Surrogate-model predictions

| compound | functional | remark | W_sep [J m⁻²] |
|---|---|---|---|
| Ag (111) on NaCl (001) (rock salt type) | ML-estimated r2SCAN+rVV10 | this method failed a lab check: a work of adhesion's change between two substrates | 0.38 |
| ZrSi (001) [Cmcm] with a SiTe2 (0001) [P-3m1] overlayer | ML-estimated r2SCAN+rVV10 | - | 1.61 |
| Ni (100) [Fm-3m] with a Ti3O (10-10) [P-31c] overlayer | ML-estimated r2SCAN+rVV10 | - | 4.77 |
| Au (001) on Al2O3 (0001) (corundum structure) | ML-estimated r2SCAN+rVV10 | this method failed a lab check: a work of adhesion's change between two substrates | 0.98 |
| Co2MnSi (110) [Fm-3m] with a NbIr3 (111) [Pm-3m] overlayer | ML-estimated r2SCAN+rVV10 | - | 4.76 |
| Nb3Si2 (100) [P4/mbm] with a LaRh2 (100) [Fd-3m] overlayer | ML-estimated r2SCAN+rVV10 | - | 4.16 |
| CaBr2 (110) [Pnnm] with an AgSbF6 (110) [Ia-3] overlayer | ML-estimated r2SCAN+rVV10 | - | 0.47 |
| SiGe (110) [F-43m] with a HoTl (110) [Pm-3m] overlayer | ML-estimated r2SCAN+rVV10 | this method failed a lab check: work of separation | 2.37 |
| P4/mmm NbIr(101) on I4/mmm TiAl3(112) | ML-estimated r2SCAN+rVV10 | - | 4.36 |
| Zr (0001) [P6_3/mmc] with a SrPd2 (111) [Fd-3m] overlayer | ML-estimated r2SCAN+rVV10 | - | 2.5 |
| K (110) on MgTiO3 (0001) (ilmenite type) | ML-estimated r2SCAN+rVV10 | this method failed a lab check: a work of adhesion's change between two substrates | 1.04 |
| Ru (0001) on MgF2 (100) (rutile type) | ML-estimated r2SCAN+rVV10 | this method failed a lab check: a work of adhesion's change between two substrates | 0.52 |